# Properties predicted by machine learning for materials that may not exist (not simulated directly)

Q: What does ML-DFT (r2SCAN) give for AlAuGaPbSr (space group Imm2)?
A: The ρλ product along the best axis is 15.5 ×10⁻¹⁶ Ω m².

Task: estimate the ML-DFT (r2SCAN) result for AuPt$_2$Te$_3$ (space group P-3m1).
Answer: ρλ product along the best axis 29.2 ×10⁻¹⁶ Ω m²

Q: What does ML-DFT (r2SCAN) give for Al$_5$NbRu$_6$ (space group Immm)?
A: The ρλ product along the best axis is 9.8 ×10⁻¹⁶ Ω m².

Q: What does ML-DFT (r2SCAN) give for AgCu$_2$Mg$_6$ (space group Immm)?
A: The ρλ product along the best axis is 14.0 ×10⁻¹⁶ Ω m².